formula	space group	case	method	remark	result
Pnma NdGaO3(100) on I-42d CuGaS2(110)	-	-	ML-r²SCAN+rVV10 with HSE06 band edges	4f levels left out	E_v(film) - E_v(substrate) -2.95 eV
triclinic Fe3Ga2Si3	P-1, No. 2	neutral silicon vacancy (V_{Si}), in the silicon-rich limit	ML-r2SCAN meta-GGA	-	E_f 1.44 eV